Properties predicted by machine learning for real and hypothetical materials (not calculations).

Compound & Symmetry & Method & Energy distance to the next-lowest conduction band with the same spin orientation [eV] \\
\hline
Gd2La2K2TeH4Cl14 & C2/m & ML-r2SCAN+rVV10 & 0.02 \\
Fr3Sr6EuPd3F24 & P-1 & ML-DFT-r2SCAN & 0.89 \\
Fe5In5Zn2S16 & Imm2 & ML-DFT-r2SCAN & 0.06 \\
Sr6YMnB6O18 & P-1 & ML-r2SCAN+U & 2.42 \\
ReSm2O5 & P4/n & ML-DFT-r2SCAN & 0.11 \\
CdCu2B2O6 & P63 & ML-DFT-r2SCAN & 0.01 \\
C5H12CuIN2S & P-1 & ML-r2SCAN+rVV10 & 0.07 \\
Sb2UI6 & I4/mmm & ML-r2SCAN+rVV10 & 0.08 \\
MnGa2Br4F4 & C2/m & ML-r2SCAN+U+rVV10 & 0.72 \\
I9H13Cl2CoNTe2 & P-1 & ML-r2SCAN+rVV10 & 0.07 \\
BaCo2V2O8 & Pm & ML-r2SCAN+U & 0.01 \\
Li2FeHfO7P & P-1 & ML-r2SCAN+U & 0.02 \\
NpCeK2Br8 & P-1 & ML-r2SCAN+U & 0.02 \\
CuAsPO6 & C2/c & ML-DFT-r2SCAN & 0.01 \\
CuMg2GaS4 & I-4 & ML-DFT-r2SCAN & 0.39 \\
CrSrO2 & P21/c & ML-DFT-r2SCAN & 0.06 \\